Machine-learning estimates, not calculations

According to surrogate r2SCAN+rVV10, Fm-3m NdSb(100) on Fm-3m Pt(100) has a work of separation of 3.1 J/m².

According to surrogate r2SCAN+rVV10, Cmcm HfTe5(010) on Pnma SnSe(100) (remark: this method failed a lab check: work of separation) has a work of separation of 0.27 J/m².

According to surrogate r2SCAN+rVV10, monoclinic BiVO4(11-1) covered by tetragonal Mo3B2(100) (remark: this method failed a lab check: work of separation) has a work of separation of 2.28 J/m².

According to surrogate r2SCAN+rVV10, hexagonal PdTe(10-10) covered by tetragonal Ta2Ni(110) has a work of separation of 3.27 J/m².